Estimates, from a fitted model

compound | ML-estimated ionisation energy [electron volts]
Pb3Mo2Sr5O17, 7.0
InP0.6Sb0.4, 5.2
F9IN2Re2, 8.1
Zn5SrAs2P2, 4.5
KBaSb, 2.8
SiP2H16C6Br2, 7.1
NiP2Se0.2S3.8, 6.1
CH6NZrCl3, 7.4
V4Ge3S12, 6.2
SnSrS3, 6.5
Zn1.46O0.54N2 (P63mc), 6.5
Hg3C2S6, 6.4
ZrS0.9Se1.1 (P-3m1), 6.5
Ho3Co2Ag3S8, 5.7
GaCaSrSiN, 3.0
disodium hexachloropalladate, 7.8
ZnH13C4N5I4, 6.2
HoSc2Br9, 7.8
OH6NSnBr3, 6.3
InH5CBr3N2, 6.5
Zn1.35Sn0.65N2, 5.7
Ba2NbGaO6, 6.2
Cd3Cs2S4, 5.2
Zn1.17Ge0.83N2, 6.6